Values estimated by a neural network for possibly hypothetical materials (not first-principles results)

ML-r2SCAN meta-GGA run on CdLiSBr (space group P3m1) finished: r2SCAN gap without SOC = 2.56 eV